Crystal  Method  Result
ZnO (10-10)/AlGaAs2 (100) [zincblende (110)] heterointerface, fit 3  ML-r²SCAN+rVV10 with HSE06 band edges  ΔEv (ZnO relative to AlGaAs2) -2.12 eV
BaSnO3 (100)/AlAs (100) heterointerface  ML-r²SCAN+rVV10 with HSE06 band edges  ΔEv (BaSnO3 relative to AlAs) -2.35 eV